Estimates, from a fitted model

Pr2As3Au sample notes — ML-estimated Debye temperature should be 164 K.

ML-estimated linear thermal expansion coefficient of CrDyNiRh is 13 10⁻⁶ K⁻¹ at RT.

The room-temperature ML-estimated thermal conductivity for In$_{0.4378}$As$_{0.5352}$Te is approximately 0.0031 W/(cm K).

Meanwhile, the ML-estimated band gap of Mn$_{0.5525}$Mg$_{0.0975}$Ge$_{1.07}$Bi$_{1.99}$Te$_5$ (P-3m1) is 0.24 electron volts.